Approximate values: calculated results with some random noise added.

With approximate r²SCAN+rVV10 with HSE06 band edges, the valence band offset ΔEv (positive if lower in the top layer) for a germanium monosulfide/PtSSe heterobilayer (remark: this method failed a lab check: barrier for holes) is -0.31 eV.
The approximate r²SCAN+rVV10 with HSE06 band edges result for the valence band offset ΔEv (positive if lower in the top layer) of a bismuth selenide/antimonene heterobilayer (remark: unreliable, as it has next to no gap; this method failed a lab check: barrier for holes) is about 1.11 eV.
With approximate r²SCAN+rVV10 with HSE06 band edges, the valence band offset ΔEv (positive if lower in the top layer) for PdSe2 on PtS2 (remark: this method failed a lab check: barrier for holes) is about -1.2 eV.
The valence band offset ΔEv (positive if lower in the top layer) obtained with approximate r²SCAN+rVV10 with HSE06 band edges for a Mo0.25W0.75Te2/molybdenum ditelluride heterobilayer (remark: this method failed a lab check: barrier for holes) is -0.76 eV.
For a tungsten ditelluride/HfSeS heterobilayer (remark: unreliable, as it has next to no gap; this method failed a lab check: barrier for holes), we find the approximate r²SCAN+rVV10 with HSE06 band edges valence band offset ΔEv (positive if lower in the top layer) to be -1.1 eV.
System: a lanthanum oxychloride/MoSi2N4 heterobilayer (remark: this method failed a lab check: barrier for holes); functional: approximate r²SCAN+rVV10 with HSE06 band edges; valence band offset ΔEv (positive if lower in the top layer): 2.0 eV.
Next is a hafnium disulfide/WTeS heterobilayer (remark: this method failed a lab check: barrier for holes), where approximate r²SCAN+rVV10 with HSE06 band edges puts the valence band offset ΔEv (positive if lower in the top layer) at about 1.07 eV.
